crystal & space group & case & theory & result \\
\hline
N1 Sc3 Zr1 & Pm, monoclinic & - & ML-r²SCAN & bulk resistivity at room temperature 92 micro-ohm cm \\
K3AsS4 (potassium tetrathioarsenate) & Pnma, orthorhombic & (010) slab & ML-r²SCAN & surface formation energy 0.24 J/m² \\